ML-DFT-r2SCAN predicts that Mn in dilute solid solution in Pd has a heat of solution from its element of -1.64 eV.

ML-DFT-r2SCAN gives Mo in dilute solid solution in Cu a heat of solution from its element of 2.04 eV.

ML-r²SCAN+rVV10 gives amorphous Si:H (42 at.% H, ρ = 2.182 g/cm³) (remark: a learned potential made the glass) a formation energy of 0.23 eV/atom.

ML-DFT-r2SCAN predicts that Ag2SnP2 (Cmcm) has a predicted band gap of 0.00 eV.